Estimates, from a fitted model

Columns: ML-estimated bulk modulus [GPa]; ML-estimated tensile modulus [GPa]; ML-estimated melting temperature [kelvin]; ML-estimated formation enthalpy [eV atom⁻¹]
Sr2NiO2Fe2S2, 74 107 1580 -1.70
Zn0.9Mn0.1Se [F-43m], 64 68 1535 -0.85
Ba0.01Ca0.99CuO2, 110 177 1658 -2.03
SrSi2O5, 110 145 1586 -3.26
LaO, 130 167 2674 -3.13
SrTiF6, 46 69 979 -3.83
MnAsTe3, 30 39.9 848 -0.26
ReSc3O8, 180 204 1997 -3.10
Co2Mn0.9Cu0.1Ge, 200 231 1562 -0.30
LaBPt3, 160 172 1882 -0.87
ErSb12 [Fm-3m], 44 58 839 -0.18
K4O6, 31 32.1 735 -1.09
Y0.4Gd0.6B2C2, 120 233 2491 -0.51
MnTe0.83S0.17, 39 47.3 1313 -0.61
B0.7C0.3N0.67, 320 741 1825 -1.04
BaHgBr3, 24 26.2 756 -1.73